Machine-learning estimates, not calculations

YPt₂ (111)/Ti (0001) stack by ML-predicted r2SCAN+rVV10 -> separation work 4.8 J m⁻²
Pm-3m LiTl(100) on Pnma Sr3GeO(010) by ML-predicted r2SCAN+rVV10 (remark: this method failed a lab check: work of separation) -> separation work 0.9 J m⁻²
NdCd (100)/LaPb₃ (100) stack by ML-predicted r2SCAN+rVV10 -> separation work 1.9 J m⁻²
Nb₃S₄ (112̄0)/Ge (111) stack by ML-predicted r2SCAN+rVV10 (remark: this method failed a lab check: work of separation) -> separation work 1 J m⁻²
MgAu (110)/FeSn (101̄0) stack by ML-predicted r2SCAN+rVV10 -> separation work 1.8 J m⁻²
Mg₂Si (110)/ScPtSb (110) stack by ML-predicted r2SCAN+rVV10 -> separation work 2.1 J m⁻²
AlF₃ (011̄2)/MgO (100) stack by ML-predicted r2SCAN+rVV10 -> separation work 0.4 J m⁻²
TaB₂ (101̄1)/LuIr₂ (110) stack by ML-predicted r2SCAN+rVV10 -> separation work 4 J m⁻²
Pm-3m Ti3AlN(110) on P4/nmm ThOSe(001) by ML-predicted r2SCAN+rVV10 (remark: this method failed a lab check: work of separation) -> separation work 1.8 J m⁻²
Fm-3m TaN(100) on R-3m BaNiF6(10-10) by ML-predicted r2SCAN+rVV10 (remark: this method failed a lab check: work of separation) -> separation work 3.4 J m⁻²
YMg (111)/MgAu (111) stack by ML-predicted r2SCAN+rVV10 -> separation work 2.9 J m⁻²
TiAl(101) on MgCO3(10−14) (calcite structure) by ML-predicted r2SCAN+rVV10 (remark: this method failed a lab check: a work of adhesion's change between two substrates) -> ideal work of separation (W_sep) 0.7 J m⁻²